At ambient conditions the ML-estimated mean atomic volume of Be2K2Ge6O15 is 13.9 Å³/atom.
At ambient conditions the ML-estimated mean atomic volume of monoclinic CdGe2O7Ti (C2) is 12.7 Å³/atom.
At ambient conditions the ML-estimated mean atomic volume of SFe2Te7O10F4 is 17.2 Å³/atom.
At ambient conditions the ML-estimated mean atomic volume of CuAlCd2S4 is 21 Å³/atom.
At ambient conditions the ML-estimated mean atomic volume of YSe4Ag is 24 Å³/atom.
At ambient conditions the ML-estimated mean atomic volume of Mg0.19Ga1.81O3 is 10.8 Å³/atom.
At ambient conditions the ML-estimated mean atomic volume of NbCs2F4 is 21 Å³/atom.
At ambient conditions the ML-estimated mean atomic volume of KTP-type TlTiAsO5 is 14.9 Å³/atom.
At ambient conditions the ML-estimated mean atomic volume of Nd4BaSb2O12 is 13.9 Å³/atom.
At ambient conditions the ML-estimated mean atomic volume of orthorhombic Pt4Eu5 (Pnma) is 25 Å³/atom.
At ambient conditions the ML-estimated mean atomic volume of Ca3Ga3N5 is 14.0 Å³/atom.